1. Sr3NbN6 in P1: ML-r2SCAN and HSE06 unsigned hydrostatic piezo coefficient dh 6.47 pC/N
2. Br5Cu3Li2O10Sr5 in Cmcm: ML-r2SCAN meta-GGA valence-band density-of-states effective mass 5.0 mₑ
3. Co7CuP8Sc8 in P-62m: ML-r2SCAN meta-GGA Debye temperature θD from the average phonon frequency 471 K
4. Hg6GeMo2F15 in C2/m: ML-r2SCAN+U worst-axis ρ0λ 655 ×10⁻¹⁶ Ω m²
5. Cr2Ta3V in P4/mmm: ML-r2SCAN meta-GGA longitudinal elastic wave velocity (vl) 4.71 km/s
6. YTi2ZnN in P4/mmm: ML-r2SCAN meta-GGA ratio of absorption cross-section to particle volume for a small sphere suspended in water at wavelengths of 700 to 1350 nm 4.93 μm²/μm³
7. AuMgO2 in Cm: ML-r2SCAN+U F_vib(298 K) 31 meV/atom
8. Se3Y4Zn in Pm-3m, V_Se (q = 0) defect: ML-r2SCAN meta-GGA ΔM_tot per vacancy 0.000 Bohr magnetons
9. MgO6SnY2 in P2_1/c: ML-r2SCAN meta-GGA sub-bandgap reflectance 0.106
10. La3Rh5Sc5Zr in Cmmm: ML-r2SCAN meta-GGA stiffness coefficient c12 60 GPa
11. glassy Sn0.74Hf0.21Al0.05O1.98: ML-r2SCAN with HSE06's shift (remark: a learned potential made the glass; this method failed a lab check) index of refraction at 633 nm 2.048
12. B4MgO7 in Iba2: ML-HSE06 hybrid DFT magnetic moment per atom 0.000 μB/atom